Machine-learning estimates, not calculations

diamond cubic Si (space group Fd-3m), P on Si's site next to interstitial C
functional: ML-predicted HSE06
E_bind for Fermi level in the middle of the gap (positive = bound): 0.42 eV

alpha-quartz SiO2 (space group P3221), interstitial Cu next to interstitial Si
functional: ML-HSE06
remark: shallow levels aren't counted
transition level (3+/+) above E_v: 2.73 eV

monoclinic ZrO2, complex formed by a substitutional Lu impurity at the Zr site and a substitutional Nb impurity at the Zr site
functional: ML-estimated HSE06
E_bind for (Lu_Zr–Nb_Zr)[0] from Lu_Zr[−] + Nb_Zr[+] (positive = bound): 0.28 eV

β-Ga2O3, complex formed by a substitutional C impurity at the Ga site and a substitutional Ti impurity at the Ga site
functional: ML-predicted HSE06
E_bind for (C_Ga–Ti_Ga)[2+] from C_Ga[+] + Ti_Ga[+] (positive = bound): 0.07 eV

ferroelectric orthorhombic HfO2, complex formed by a substitutional N impurity at the O site and a Mn interstitial
functional: estimated HSE06
E_bind for (N_O–Mn_i)[−] from N_O[−] + Mn_i[0] (positive = bound): 0.27 eV

2H-WSe2, complex formed by a substitutional Cl impurity at the Se site and a substitutional Ti impurity at the W site
functional: estimated HSE06
E_bind for neutral pair from neutral constituents (positive = bound): 2.07 eV

wurtzite ZnO, complex formed by a substitutional Ga impurity at the O site and a substitutional S impurity at the O site
functional: surrogate HSE06
E_bind for (Ga_O–S_O)[3+] from Ga_O[3+] + S_O[0] (positive = bound): 0.49 eV

wurtzite GaN, complex formed by a substitutional Mg impurity at the Ga site and a Na interstitial
functional: ML-predicted HSE06
E_bind for (Mg_Ga–Na_i)[0] from Mg_Ga[−] + Na_i[+] (positive = bound): 0.61 eV

HfZrO4 (space group Pc), interstitial Na next to interstitial O, an ordered alloy
functional: surrogate HSE06
E_bind for (Na_i–O_i)[+] from Na_i[+] + O_i[0] (positive = bound): 0.18 eV

cubic BAs (space group F-43m), C on As's site next to Ta on B's site
functional: surrogate HSE06
E_bind for Fermi level in the middle of the gap (positive = bound): 1.43 eV

4H-SiC (space group P63mc), Al on Si's site next to Se on C's site
functional: ML-HSE06
E_bind for (Al_Si–Se_C)[−] from Al_Si[−] + Se_C[0] (positive = bound): 0.49 eV

corundum Al2O3, W interstitial migration, +4 charge state
functional: estimated r2SCAN
migration barrier: 4.01 eV

zinc-blende GaAs (space group F-43m), complex formed by a substitutional Si impurity at the As site and a F interstitial
functional: estimated HSE06
E_bind for (Si_As–F_i)[2−] from Si_As[−] + F_i[−] (positive = bound): -0.26 eV

cubic GaSb, complex formed by a substitutional C impurity at the Ga site and a substitutional Te impurity at the Sb site
functional: ML-estimated HSE06
E_bind for (C_Ga–Te_Sb)[2+] from C_Ga[+] + Te_Sb[+] (positive = bound): -0.29 eV

cubic C (space group Fd-3m), complex formed by Co at a substitutional site and a Cu interstitial
functional: ML-predicted HSE06
E_bind for neutral pair from neutral constituents (positive = bound): 3.07 eV

rhombohedral LaAlO3, complex formed by a substitutional Li impurity at the Al site and a substitutional Si impurity at the La site
functional: ML-estimated HSE06
remark: shallow levels aren't counted
donor level (+/0) above E_v: 0.97 eV

fluorite-type CaF2, vacancy-mediated N diffusion on the F sublattice, +1 charge state
functional: surrogate r2SCAN
migration barrier: 1.22 eV

hexagonal La2O3 (space group P-3m1), complex formed by a Cu interstitial and a Li interstitial
functional: ML-estimated HSE06
E_bind for (Cu_i–Li_i)[4+] from Cu_i[3+] + Li_i[+] (positive = bound): -0.17 eV

InGaZnO4 (space group P2/m), Mg on Zn's site next to Ta on Ga's site, an ordered alloy
functional: estimated HSE06
E_bind for neutral pair from neutral constituents (positive = bound): 0.07 eV

zinc-blende GaP, Si interstitial migration, +1 charge state
functional: ML-HSE06
migration barrier: 1.07 eV

zinc-blende ZnS, vacancy-mediated La diffusion on the Zn sublattice, -1 charge state
functional: estimated r2SCAN
migration barrier: 1.79 eV

ceria (CeO2) (space group Fm-3m), interstitial Li next to interstitial vanadium (V, which isn't a vacancy)
functional: surrogate HSE06
E_bind for (Li_i–vanadium_i)[3+] from Li_i[+] + vanadium_i[2+] (positive = bound): 0.02 eV

argutite (GeO2), complex formed by a substitutional C impurity at the O site and a substitutional Ga impurity at the Ge site
functional: ML-predicted HSE06
E_bind for Fermi level at the valence band maximum (positive = bound): 2.67 eV

w-AlN, complex formed by a substitutional Ag impurity at the Al site and a substitutional Re impurity at the Al site
functional: surrogate HSE06
E_bind for (Ag_Al–Re_Al)[2−] from Ag_Al[2−] + Re_Al[0] (positive = bound): 0.32 eV

diamond-cubic Ge, complex formed by B at a substitutional site and a Be interstitial
functional: surrogate HSE06
E_bind for neutral pair from neutral constituents (positive = bound): 0.85 eV